ML estimates for real and hypothetical materials

When Fe₅MnPd₆ (No. 65) is calculated with ML-r2SCAN, the predicted band gap is 0.00 eV.
When Al₃Be₂Li₃Se₁₀Zn₂ (No. 33) is calculated with ML-r2SCAN, averaged at 300 K, over all directions, the mean hole mass is 1.32 mₑ.
We ran ML-r2SCAN with HSE06 band edges on the Scᵢ defect in Ba₃Ga₂O₁₂Sc₄ (No. 15) (at the chemical potential limit most favorable to the defect) (remark: further charges may be stable) and found that its formation energy with Fermi level in mid gap is 2.36 eV.
We ran ML-r2SCAN on a Cr₃Ga/AlGaSb₂(110) Schottky junction and found that its interface energy is 1.55 J/m².
When Pmmn Cu3Al(021) on P42/ncm AuI(001) is calculated with ML-r2SCAN+rVV10 (remark: this method failed a lab check), the work of separation is 0.36 J/m².
When Fe8Al (I4/mmm) is calculated with ML-PBEsol, the resistivity at 300 K is 18.6 μΩ cm.
We ran ML-r2SCAN on the Ni host with Bi solute at T = 900 K and found that its free energy of segregation to grain boundaries is -1.13 eV.
When BaPd₄Sn₁₂ (No. 204) is calculated with ML-r2SCAN, the shear modulus is 16.0 GPa.
When O₄Sn₃Zr₉ (011̄5) (No. 155) is calculated with ML-r2SCAN, the surface energy is 1.42 J/m2.
When Ge₂MnRe (No. 12) is calculated with ML-r2SCAN, the formation energy is 0.02 eV/atom.
When Ba₂CaO₆Pa (No. 225) is calculated with ML-HSE06, the predicted band gap is 0.00 eV.
We ran ML-r2SCAN on C17H20O2 (P-1) and found that its static dielectric constant is 3.74.
When a divanadium carbide/InGaP₂(110) Schottky junction is calculated with ML-r2SCAN, the interface energy is 1.21 J/m².
When Al₃Zr₅ (101) (No. 123) is calculated with ML-r2SCAN, the work function is 3.81 eV.
When CsRb₂TaTe₄ (No. 62) is calculated with ML-r2SCAN+rVV10, the bulk modulus is 13.8 GPa.
When an aluminum(111) coating on zircon-structured yttrium orthovanadate (110) is calculated with ML-r2SCAN+rVV10 with HSE06 band edges, the electron barrier is 0.27 eV.